Neural-network predictions (not calculations).

ML-HSE06 gives CoCaF5 in C2/c a predicted band gap of 4.27 eV.